Estimates only: a machine-learned model predicted what each named method would give, and no value below is a calculation or measurement. Some random noise has been added.

For the binding energy of the added interstitial for the W interstitial attached to the SeV complex in germanium (remark: all defects neutral), the ML-HSE06 value is 2.5 eV.
ML-HSE06 | a single B interstitial held at a cluster of three S substituted next to a vacancy in germanium (remark: all defects neutral) | binding energy of the added interstitial | 2.0 eV
Within the ML-HSE06 approximation, the pair binding energy (neutral charge states, negative if unbound) for a single Pd interstitial paired with In substituting for Si at nearest-neighbour distance in SiGe takes the value 1.03 eV.
With the ML-HSE06 functional, the neutral complex binding energy for the nearest-neighbour pair of interstitial B and the Sc interstitial in Si (Fd-3m) works out to about 2.4 eV.
For a complex of the Cl_i defect and a single Zr atom replacing Si at nearest-neighbour separation in Si (Fd-3m), the pair binding strength (energy by which the neutral pair lies below its separate neutral constituents) at the ML-HSE06 level of theory is 2.5 eV.
For Ca occupying one Ge site directly beside the Sc-on-Si substitution in SiGe (F-43m), we find the ML-HSE06 pair stabilization energy (energy saved by combining two neutral defects into a neutral complex) to be 2.6 eV.
Here the trapping energy (energy released when the neutral cluster binds one more neutral interstitial) for an interstitial Zn atom held at a cluster of four Zn substituted next to a vacancy in silicon is given by ML-HSE06 as about 2.9 eV.
For the pairwise binding energy for a single Cr interstitial with S occupying one Si site as its nearest neighbour in Si (Fd-3m) (remark: all defects neutral), the ML-HSE06 value is about 1.0 eV.
The short answer is that the ML-HSE06 defect-pair binding energy (all species neutral, positive for attraction) for C on the Ge sublattice and Na substituting for Ge in adjacent positions in the SiGe (F-43m) lattice is 0.8 eV.
The predicted total cluster binding energy for a cluster of two Mg and two S substituted next to a vacancy in Si (remark: all defects neutral), using ML-HSE06, is about 8.55 eV.
